At the ML-r2SCAN with HSE06 band edges level, a vacancy on the sulfur sublattice in BaSrAg₂S₂F₂ in #99 (under the most favorable growth conditions for the defect) (remark: further charges may be stable) shows a formation energy (EF = Eg/2) of 1.81 eV.